Surrogate-model predictions

Calculations on titanium trisulfide (001) with a Mo3Ge (100) overlayer with ML-predicted r2SCAN+rVV10 (remark: this method failed a lab check: work of separation) yield an ideal work of separation of 2.4 J/m2.
Calculations on Nb3B4 (001) with a VIr3 (110) overlayer with ML-predicted r2SCAN+rVV10 yield an ideal work of separation of 5.1 J/m2.
Calculations on P-3m1 ZrTe2(0001) on P6/mmm YGa2(0001) with ML-predicted r2SCAN+rVV10 yield an ideal work of separation of 2.3 J/m2.
Calculations on antimony telluride (0001) with a nickel ditelluride (0001) overlayer with ML-predicted r2SCAN+rVV10 (remark: this method failed a lab check: work of separation) yield an ideal work of separation of 0.3 J/m2.
Calculations on P63/mmc Ti2AlN(0001) on Fdd2 PtF4(010) with ML-predicted r2SCAN+rVV10 (remark: this method failed a lab check: work of separation) yield an ideal work of separation of 7.2 J/m2.
Calculations on Al3Sc (111) on a Ti-ended 211 MAX-type Ti2SC (0001) substrate with ML-predicted r2SCAN+rVV10 (remark: this method has passed no lab check, and failed one on pairs that react) yield an ideal work of separation of 3.5 J/m2.
With ML-predicted r2SCAN+rVV10, we obtain for Li(110) on B-ended W2B(001) (CuAl2 structure) (remark: this method has passed no lab check, and failed one on pairs that react) an ideal work of separation of 2.5 J/m2.
Calculations on praseodymium oxyiodide (001) with an yttrium fluorosulfide (10-10) overlayer with ML-predicted r2SCAN+rVV10 yield an ideal work of separation of 0.2 J/m2.
With ML-predicted r2SCAN+rVV10, we obtain for Im-3m Nb(100) on P63/m Nb3Se4(10-10) an ideal work of separation of 2.4 J/m2.
Calculations on Pnma Pt2Ge3(100) on I4/mcm V5Si3(101) with ML-predicted r2SCAN+rVV10 yield an ideal work of separation of 3.7 J/m2.
Calculations on titanium carbide (100) with a palladium diarsenide (100) overlayer with ML-predicted r2SCAN+rVV10 yield an ideal work of separation of 1.8 J/m2.
With ML-predicted r2SCAN+rVV10, we obtain for Pm-3m ZrRh3(110) on I-42d ZnSiAs2(110) (remark: this method failed a lab check: work of separation) an ideal work of separation of 3.5 J/m2.
Calculations on BaNbO3 (100) with a molybdenum monocarbide (10-10) overlayer with ML-predicted r2SCAN+rVV10 yield an ideal work of separation of 2.8 J/m2.
With ML-predicted r2SCAN+rVV10, we obtain for Fd-3m MgCu2(100) on Pm-3m SrTl(111) an ideal work of separation of 1.8 J/m2.
Calculations on tricalcium tungstate (001) with a platinum digermanide (010) overlayer with ML-predicted r2SCAN+rVV10 (remark: this method failed a lab check: work of separation) yield an ideal work of separation of 1.4 J/m2.
Calculations on xenon (110) with a SrMg (110) overlayer with ML-predicted r2SCAN+rVV10 (remark: this method failed a lab check: work of separation) yield an ideal work of separation of 0.1 J/m2.
With ML-predicted r2SCAN+rVV10, we obtain for P4/mmm NbRu(101) on C2/c NdNbO4(010) (remark: this method failed a lab check: work of separation) an ideal work of separation of 1.9 J/m2.
Calculations on I-42d AgGaS2(101) on I4/mmm Rb2HgO2(001) with ML-predicted r2SCAN+rVV10 yield an ideal work of separation of 0.3 J/m2.
With ML-predicted r2SCAN+rVV10, we obtain for yttrium monosilicide (111) with a ruthenium (10-10) overlayer an ideal work of separation of 3.8 J/m2.
Calculations on ruthenium (10-10) with an ytterbium (100) overlayer with ML-predicted r2SCAN+rVV10 yield an ideal work of separation of 3.1 J/m2.
With ML-predicted r2SCAN+rVV10, we obtain for ZrRh3 (100) with a LaRh2 (111) overlayer an ideal work of separation of 3.3 J/m2.
Calculations on P4132 Mo3Al2C(110) on F-43m GaP(110) with ML-predicted r2SCAN+rVV10 (remark: this method failed a lab check: work of separation) yield an ideal work of separation of 2.2 J/m2.
Calculations on P6/mmm HfB2(0001) on R-3m Bi(0001) with ML-predicted r2SCAN+rVV10 yield an ideal work of separation of 1.8 J/m2.
With ML-predicted r2SCAN+rVV10, we obtain for titanium trisulfide (001) with a hafnium oxide (010) (Pbca) overlayer an ideal work of separation of 0.3 J/m2.
Calculations on bcc tungsten (110) with a TaNi2 (110) overlayer with ML-predicted r2SCAN+rVV10 yield an ideal work of separation of 5.4 J/m2.
With ML-predicted r2SCAN+rVV10, we obtain for Ge2ON2 (010) with an iridium trifluoride (10-11) overlayer an ideal work of separation of 1.9 J/m2.
Calculations on cobalt (0001) on an α-MoB-type molybdenum monoboride (112) substrate with ML-predicted r2SCAN+rVV10 (remark: this method has passed no lab check, and failed one on pairs that react) yield an ideal work of separation of 4.2 J/m2.
Calculations on Imm2 Cu2GeTe3(010) on P-62m SrAs(10-10) with ML-predicted r2SCAN+rVV10 (remark: this method failed a lab check: work of separation) yield an ideal work of separation of 0.9 J/m2.
With ML-predicted r2SCAN+rVV10, we obtain for rhombohedral germanium telluride (11-20) with a MnIr (112) overlayer (remark: this method failed a lab check: work of separation) an ideal work of separation of 2.3 J/m2.
Calculations on uranium trioxide (110) with a SrZn2P2 (10-11) overlayer with ML-predicted r2SCAN+rVV10 yield an ideal work of separation of 1 J/m2.
Calculations on neodymium (0001) with a lanthanum monotelluride (100) overlayer with ML-predicted r2SCAN+rVV10 yield an ideal work of separation of 1.1 J/m2.
With ML-predicted r2SCAN+rVV10, we obtain for niobium tetratelluride (110) with a PtAl (110) overlayer an ideal work of separation of 1.4 J/m2.